{"formula": "In0.0625Al0.875Ga0.0625N/Cd0.1875Zn0.8125O on In0.125Al0.875N(0001)", "xc": "ML-HSE06 + spin-orbit coupling", "remark": "this method failed a lab check", "CBO (second layer relative to the first layer) [eV]": -1.58}
{"formula": "tungsten", "sg": "Im-3m", "case": "dilute Nb impurity", "xc": "ML-r²SCAN", "solution enthalpy referenced to the pure solute element [eV]": -0.31}